Surrogate-model predictions

Compound; Functional; Remark; Result
W(110) (Im-3m)/SrCaGe(100) (Pnma) interface; ML-r2SCAN+rVV10; this method failed a lab check: work of separation; work of interfacial separation 1.16 J m-2
VN(100) (Fm-3m)/LaSeF(10-10) (P6_3/mmc) interface; ML-r2SCAN+rVV10; this method failed a lab check: work of separation; work of interfacial separation 0.69 J m-2
K(111) (Im-3m)/TiW(111) (Fd-3m) [bcc (111)] interface; ML-r2SCAN+rVV10; -; work of interfacial separation 1.17 J m-2
F-43m BN(110) on P4/nmm BiOF(001); ML-r2SCAN+rVV10; -; work of interfacial separation 1.25 J m-2
Mg(0001)–MoO2(100) interface; ML-r2SCAN+rVV10; this method has passed no lab check, and failed one on pairs that react; work of separation (WoS) 1.87 J m-2
LiCl(100) (Fm-3m)/Cs2TeCl6(110) (Fm-3m) interface; ML-r2SCAN+rVV10; -; work of interfacial separation 0.19 J m-2
NbSi2(10-10) (P6_222)/Co(0001) (P6_3/mmc) interface; ML-r2SCAN+rVV10; -; work of interfacial separation 4.06 J m-2
AlB2(10-11) (P6/mmm)/Sb2Se3(100) (Pnma) interface; ML-r2SCAN+rVV10; this method failed a lab check: work of separation; work of interfacial separation 0.82 J m-2
I4/mcm TlInSe2(110) on Fm-3m CaS(100); ML-r2SCAN+rVV10; -; work of interfacial separation 0.49 J m-2
P42/mnm CrO2(110) on Pnma BiCuS2(001); ML-r2SCAN+rVV10; this method failed a lab check: work of separation; work of interfacial separation 1.03 J m-2
ZrC(100) (Fm-3m)/CaSnO3(10-14) (R-3) interface; ML-r2SCAN+rVV10; this method failed a lab check: work of separation; work of interfacial separation 1.5 J m-2
Cu3Au(111)–LiYF4(112) interface; ML-r2SCAN+rVV10; this method failed a lab check: a work of adhesion's change between two substrates; work of separation (WoS) 0.42 J m-2